formula	space group	system	functional	remark	result
monolayer MoSSe (S side down) on Fe(100)	-	-	ML-r2SCAN+rVV10 with HSE06 band edges	this method failed a lab check	n-SBH 0.54 eV
MgSeO$_3$	Pnma	substitutional F impurity at the O site (F$_{O}$)	ML-DFT-HSE06	further charges may be stable	acceptor level (0/1-) above E$_v$ 3.75 eV
Ibam Ba$_2$ZnAs$_2$(010)/R-3c LaAlO$_3$(01-12) junction	-	-	ML-r2SCAN+rVV10 with HSE06 band edges	-	valence band offset of Ba$_2$ZnAs$_2$ with respect to LaAlO$_3$ 2.84 eV
CsTlPbBr$_4$	Pmmm	-	ML-r2SCAN+rVV10	-	hole effective mass m$_h$* 0.45 m0
BaTe3	P-421m	N on Te's site	ML-DD-RSH-CAM	further charges may be stable	acceptor level (0/1-) above E$_v$ 0.70 eV
ZrRh$_4$Si$_2$	Pnma	-	ML-DFT-HSE06	-	predicted bandgap energy 0.00 eV
SrMnWO$_6$	Pna2$_1$	-	ML-r2SCAN+U	-	predicted bandgap energy 1.81 eV
Cd4Te3S	Pmn21	-	ML-r2SCAN+rVV10	without LO-TO splitting	highest-frequency Γ mode without LO–TO splitting 263 cm-1
ZrCuNi$_2$Te$_6$	P-3m1	-	ML-rev-vdW-DF2	-	predicted bandgap energy 0.00 eV
NaB$_7$	Imma	-	ML-DFT-HSE06	-	ε$_∞$ 6.72
monolayer InSe on NiTe2	-	-	ML-r2SCAN+rVV10 with HSE06 band edges	this method failed a lab check	n-SBH 0.55 eV
P6$_3$/mmc Al$_5$C$_3$N(0001)/Cmcm La$_3$TaO$_7$(110) junction	-	-	ML-r2SCAN+rVV10 with HSE06 band edges	-	valence band offset of Al$_5$C$_3$N with respect to La$_3$TaO$_7$ 1.63 eV
Sr$_3$Ga$_2$P$_4$	Pnnm	Ga–Sr exchange defect, charge: 0	ML-r2SCAN+rVV10	-	formation energy of a close antisite pair 3.18 eV
Cu$_3$CoAl$_2$O$_6$	C2/m	-	ML-DFT-r2SCAN	-	clamped-ion permittivity ε$_∞$ computed with the r2SCAN functional 6.54
Ba2LaTaO6	R-3	-	ML-DFT-r2SCAN	-	ε(0) 43.1
LiLuMnO$_3$	Cmcm	-	ML-r2SCAN+U	-	hole effective mass m$_h$* 4.5 m0
Sr$_4$H$_7$	P-43m	-	ML-DFT-r2SCAN	-	rigidity modulus 22.1 GPa
Fe$_{23}$Sn$_2$Cl$_2$O$_{27}$	Cm	(111) surface plane, from the bulk band edges	ML-r2SCAN+U+rVV10	-	ionization potential 4.51 eV
SrLa$_3$Sn$_2$Ru$_2$S$_{12}$	P1	(1-10) surface plane	ML-DFT-r2SCAN	-	surface energy 0.60 J/m2
P4/nmm BiOCl(001) grown on P4$_2$/n Ag$_4$SiO$_4$(101)	-	-	ML-r2SCAN+rVV10	this method failed a lab check	ideal work of separation 0.47 J/m2
Ca$_3$Au$_4$Ge$_4$	Immm	-	ML-DFT-r2SCAN	-	plasma energy 4.15 eV
crystalline NbRu/a-Al$_2$O$_3$ stack, with 7 O/nm² at the interface	-	-	ML-DFT-r2SCAN	a learned potential made the glass	work of separation with slabs frozen at the interface geometry 2.20 J/m2
Zn2CoCuSb2	P-4m2	-	ML-r2SCAN+rVV10	-	predicted bandgap energy 0.00 eV
TiVCoHg	P4/nmm	-	ML-DFT-r2SCAN	-	predicted bandgap energy 0.00 eV